Machine-learning estimates, not calculations

We ran estimated HSE06 on the arsenic-calcium pair (As(N)–Ca(Al)) in aluminum nitride and found that its binding energy of the complex ((As(N)-Ca(Al))•• formed from As(N)•• + Ca(Al)×, > 0 is attractive) is 1.99 eV.
When the platinum-beryllium pair (Pt(Ge)–Be(i)) in zincblende Si0.5Ge0.5 (ordered alloy structure) is calculated with ML-predicted HSE06 (remark: shallow levels aren't counted), the transition level ε(0/+2) measured from the VBM is 0.1 eV.